Estimated by a model fitted to DFT

compound & symmetry & case & functional & remark & result \\
\hline
3C-SiC & - & hafnium diffusing interstitially, q=+2 & ML-estimated DFT-r2SCAN & - & migration barrier 1.92 eV \\
monoclinic HfO2 & - & pair made of a substitutional sodium impurity at the hafnium site and a substitutional fluorine impurity at the oxygen site & estimated DFT-HSE06 & shallow levels aren't counted & transition level above valence band (+1/0) 0.61 eV \\
wurtzite GaN & P63mc & In on Ga's site next to interstitial O & ML-estimated DFT-HSE06 & - & binding energy (positive if they attract) (In_Ga(0) + O_i(0) → In_Ga–O_i(0)) -0.09 eV \\
wurtzite BeO & - & arsenic–vacancy pair moving on the beryllium sublattice, q=-1 & ML-predicted DFT-r2SCAN & - & migration barrier 2.77 eV \\
monoclinic ordered Hf0.5Zr0.5O2 & Pc & pair made of a substitutional fluorine impurity at the oxygen site and a substitutional beryllium impurity at the hafnium site, an ordered alloy & ML-DFT-HSE06 & shallow levels aren't counted & transition level above valence band (-1/-3) 5.53 eV \\
rhombohedral LaAlO3 & - & pair made of a substitutional gallium impurity at the lanthanum site and a substitutional fluorine impurity at the oxygen site & ML-estimated DFT-HSE06 & - & binding energy (positive if they attract) (F_O(+1) + Ga_La(0) → F_O–Ga_La(+1)) 0.32 eV \\
low quartz (SiO2) & - & pair made of a substitutional nitrogen impurity at the oxygen site and a substitutional beryllium impurity at the silicon site & surrogate DFT-HSE06 & - & binding energy (positive if they attract) (Fermi level at the conduction band's bottom) -2.28 eV \\
monoclinic ZrO2 & P2_1/c & pair made of a substitutional magnesium impurity at the zirconium site and a substitutional arsenic impurity at the oxygen site & surrogate DFT-HSE06 & - & binding energy (positive if they attract) (As_O(+1) + Mg_Zr(-2) → As_O–Mg_Zr(-1)) 1.25 eV \\
BN & F-43m & Ag on B's site next to S on N's site & ML-DFT-HSE06 & - & binding energy (positive if they attract) (between neutral defects) 5.77 eV \\
GaP & - & pair made of fluorine at an interstitial site and antisite gallium on the phosphorus sublattice & ML-DFT-HSE06 & shallow levels aren't counted & transition level above valence band (-2/-3) 1.8 eV \\
MgO & - & pair made of a substitutional titanium impurity at the magnesium site and a substitutional sulfur impurity at the oxygen site & ML-estimated DFT-HSE06 & shallow levels aren't counted & transition level above valence band (+2/+1) 3.13 eV \\
Si & - & pair made of a substitutional sulfur impurity and a substitutional boron impurity & ML-predicted DFT-HSE06 & - & binding energy (positive if they attract) (Fermi level at mid-gap) 0.77 eV \\